{"formula": "Cs₃KZrOs₂O₁₀", "sg": "P3̄m1", "xc": "ML-DFT-r2SCAN", "average electron effective mass [mₑ]": 5.4}
{"formula": "Zr3Nb3AlPt9", "sg": "R-3m", "xc": "ML-DFT-r2SCAN", "remark": "without LO-TO splitting", "highest optical phonon frequency at Γ [cm⁻¹]": 298}
{"formula": "CaCs₂Mg", "sg": "P4/mmm", "xc": "ML-DFT-r2SCAN", "predicted band gap [eV]": 0.00}
{"formula": "Cd(0001) bonded to B-terminated aluminium diboride-structured TaB₂(0001)", "xc": "ML-r2SCAN+rVV10", "remark": "this method failed a lab check", "ideal work of separation [J m-2]": 1.45}
{"formula": "amorphous Si64Al36 oxynitride with 33% N", "xc": "ML-DFT-HSE06", "remark": "a learned potential made the glass", "predicted E_g including tail states [eV]": 4.60}
{"formula": "In₀.₅Ga₀.₅As–Cd₀.₆₈₇₅Mg₀.₃₁₂₅S₀.₇₅Te₀.₂₅ heterointerface on a (001) InP substrate", "xc": "ML-HSE06 with spin–orbit coupling", "remark": "this method failed a lab check", "valence band lineup (first layer measured from the second layer) [eV]": 0.80}
{"formula": "amorphous SiO2/HfO2 with an oxide layer of 50% Sc and 50% Tm", "xc": "ML-DFT-r2SCAN", "remark": "a learned potential made the glass; this method failed a lab check; the HfO2 is largely crystalline", "V_th shift [V]": -0.184}
{"formula": "LaPd₂", "sg": "P6/mmm", "xc": "ML-DFT-r2SCAN", "average linear thermal expansivity at room temperature [ppm/K]": 11.5}
{"formula": "GaPO₄", "sg": "P2₁/c", "xc": "ML-r2SCAN, quasi-harmonic to first order", "r²SCAN orientation-averaged coefficient of linear thermal expansion at room temperature [ppm/K]": 6.7}
{"formula": "Ba(110) bonded to scheelite-structured BaWO₄(101)", "xc": "ML-r2SCAN+rVV10", "remark": "this method failed a lab check", "ideal work of separation [J m-2]": 0.68}
{"formula": "GaAs/Zn0.1875Mg0.8125S0.625Te0.375 on InP(001)", "xc": "ML-HSE06 with spin–orbit coupling", "remark": "this method failed a lab check", "conduction band lineup (second layer measured from the first layer) [eV]": 0.86}
{"formula": "Fm-3m PbS(111) on P63mc AlN(0001)A, fit 2", "xc": "ML-r2SCAN+rVV10", "remark": "this method failed a lab check", "ideal work of separation [J m-2]": 1.74}